A fitted model's guesses (not first-principles results):

Q: What does ML-r2SCAN+rVV10 give for the (110) facet of Mg1 Po1 (space group F-43m)?
A: The VBM depth below vacuum is 5.6 eV.

Task: estimate the ML-r²SCAN result for AgIn on top of HfO2 (remark: a learned potential made the glass).
Answer: unrelaxed work of separation 0.5 J/m²

Task: estimate the ML-r²SCAN result for La2 Mg1 O6 Ta1 (space group R-3).
Answer: estimated bandgap 0.5 eV

Task: estimate the ML-r²SCAN result for Sc9Mn2Ga12Cu12 (space group P6222).
Answer: bulk elastic modulus 106 GPa

Q: What does ML-r2SCAN+rVV10 give for bilayer Hf2PSe2 (remark: this method failed a lab check)?
A: The ideal work of separation is 0.34 J/m².

Task: estimate the ML-HSE06 + spin-orbit coupling result for the Al0.25Ga0.75As0.8125Sb0.1875/GaAs1−xPx (x = 0.6875) heterojunction on a (001) GaAs substrate (remark: this method failed a lab check).
Answer: conduction band step from the first layer to the second layer 0.0 eV

Q: What does ML-r2SCAN+rVV10 give for the (110) facet of Hg1 Po1 Rb2 (space group Fm-3m)?
A: The VBM depth below vacuum is 3.8 eV.

Q: What does ML-r²SCAN give for a-NiSiP (atomic ratio Ni:Si:P = 33:47:20, 2.467 g/cm3) (remark: a learned potential made the glass)?
A: The dielectric constant κ (static) is 18.